Estimates for ideal, clean interfaces

We ran estimated r2SCAN+rVV10 on Ta$_3$Al$_2$C(100) [P4$_1$32] on TaN(100) [Fm$\bar{3}$m] and found that its ideal work of separation is 3.95 J/m².

We ran estimated r2SCAN+rVV10 on P63/mmc Hf(10-10) on Fm-3m YSb(100) and found that its ideal work of separation is 2.05 J/m².

When CoAl(110) [Pm$\bar{3}$m] on Ca$_3$SiO(001) [Pnma] is calculated with estimated r2SCAN+rVV10 (remark: this method failed a lab check: work of separation), the ideal work of separation is 1.44 J/m².

We ran estimated r2SCAN+rVV10 on P63/mmc Tb(0001) on Pm-3m ScPt3(111) and found that its ideal work of separation is 3.91 J/m².